Approximate values from a learned model for real and hypothetical materials (not calculations).

ML-r2SCAN run on amorphous Te60Se40 (remark: a learned potential made the glass) finished: static relative permittivity = 28.4
ML-r2SCAN run on amorphous Ta2O5–SiO2 (48.1 mol% Ta2O5, 51.9 mol% SiO2) (remark: a learned potential made the glass) finished: static relative permittivity = 11.3
ML-r2SCAN run on amorphous ZrO2–Nb2O5 (90.1 mol% ZrO2, 9.9 mol% Nb2O5) (remark: a learned potential made the glass) finished: static relative permittivity = 24.3
ML-r2SCAN run on amorphous Ge0.94Zr0.06O0.8N0.8 (remark: a learned potential made the glass) finished: static relative permittivity = 10.6
ML-r2SCAN run on amorphous P16Ga41Ge43 (remark: a learned potential made the glass) finished: static relative permittivity = 20.3
ML-r2SCAN run on amorphous Fe45Nb31Ti24 oxide (remark: a learned potential made the glass) finished: static relative permittivity = 22.1
ML-r2SCAN run on amorphous TeO2–SiO2–Li2O (56.2 mol% TeO2, 31.5 mol% SiO2, 12.4 mol% Li2O) (remark: a learned potential made the glass) finished: static relative permittivity = 12.3
ML-r2SCAN run on amorphous S44Ge23Si3Te30 (remark: a learned potential made the glass) finished: static relative permittivity = 11.1
ML-r2SCAN run on amorphous Zn58Ni21Te21 oxynitride with 22% N (remark: a learned potential made the glass) finished: static relative permittivity = 15.2
ML-r2SCAN run on amorphous Ge24Te38S38 (at.%) (remark: a learned potential made the glass) finished: static relative permittivity = 13.2
ML-r2SCAN run on amorphous Ge14Sb21Se65 (remark: a learned potential made the glass) finished: static relative permittivity = 15.0
ML-r2SCAN run on amorphous La58Si27Hf15 oxide (remark: a learned potential made the glass) finished: static relative permittivity = 18.4
ML-r2SCAN run on amorphous La2O3–Ta2O5–ZrO2–HfO2 (22.1 mol% La2O3, 20.7 mol% Ta2O5, 32.9 mol% ZrO2, 24.3 mol% HfO2) (remark: a learned potential made the glass) finished: static relative permittivity = 21.8
ML-r2SCAN run on amorphous Ta14Te12Se61S13 (at.%) (remark: a learned potential made the glass) finished: static relative permittivity = 14.1
ML-r2SCAN run on amorphous Si0.65Nb0.35O1.25N0.62 (remark: a learned potential made the glass) finished: static relative permittivity = 10.2
ML-r2SCAN run on amorphous Si47Al45Zr8 oxide (remark: a learned potential made the glass) finished: static relative permittivity = 6.41
ML-r2SCAN run on amorphous B2O3–P2O5–SiO2 (39.2 mol% B2O3, 20.8 mol% P2O5, 40 mol% SiO2) (remark: a learned potential made the glass) finished: static relative permittivity = 3.99
ML-r2SCAN run on amorphous PbO–ZrO2 (65 mol% PbO, 35 mol% ZrO2) (remark: a learned potential made the glass) finished: static relative permittivity = 21.6
ML-r2SCAN run on amorphous W7As40Te53 (at.%) (remark: a learned potential made the glass) finished: static relative permittivity = 23.8
ML-r2SCAN run on amorphous La91Ti9 oxide (remark: a learned potential made the glass) finished: static relative permittivity = 26.3
ML-r2SCAN run on amorphous Hf0.44Si0.4Al0.16O1.13N0.53 (remark: a learned potential made the glass) finished: static relative permittivity = 12.7
ML-r2SCAN run on amorphous Si0.64Ti0.3Hf0.06O1.41N0.4 (remark: a learned potential made the glass) finished: static relative permittivity = 9.3
ML-r2SCAN run on amorphous Zr49Au29Si22 oxide (remark: a learned potential made the glass) finished: static relative permittivity = 15.8
ML-r2SCAN run on amorphous Ta2O5–PbO (83.5 mol% Ta2O5, 16.5 mol% PbO) (remark: a learned potential made the glass) finished: static relative permittivity = 19.8